Surrogate-model predictions

Within estimated r²SCAN+rVV10, a PtP$_2$ (110)/BaSnO$_3$ (110) junction is found to have an ideal work of separation of 1.93 J m-2. Within estimated r²SCAN+rVV10, a PdHg (110)/LaPd$_3$ (100) junction is found to have an ideal work of separation of 2.77 J m-2.